strontium cobalt ruthenium boride (Sr2CoRu3B4) [P-4m2], cobalt–ruthenium anti-site defect pair, charge: 0 | ML-DFT-r2SCAN | antisite pair formation energy (nearby sites) -0.2 eV
platinum diphosphide [Pa-3], phosphorus–platinum anti-site defect pair, charge: 0 | ML-DFT-r2SCAN | antisite pair formation energy (nearby sites) 4.8 eV